Estimates from a network trained on simulations for materials that may not exist (not simulated directly):

Ca₂Si₃O₈ (space group P2₁); ML-r²SCAN (remark: without LO-TO splitting); maximum zone-center phonon frequency (no LO-TO splitting) 1136 cm⁻¹
Ba₇Sr₁₇B₆PtO₃₆ (space group Immm); ML-r²SCAN; bulk modulus B0 91 GPa